# ML estimates for possibly hypothetical materials (not calculations)

Compound, Space group, Method, Average volume per atom [Å^3/atom]
Np₃Si₄PdF₂₀, "Immm, #71", ML-DFT (r2SCAN), 15.6
Ca₄Rh₇P₆, "Im-3m, #229", ML-DFT (r2SCAN), 16.1
Co₆Ni₂BPt₂Rh, "P-1, #2", ML-DFT (r2SCAN), 11.7
Zr₂Ag₆O₅F₆, "R3m, #160", ML-DFT (r2SCAN), 14.1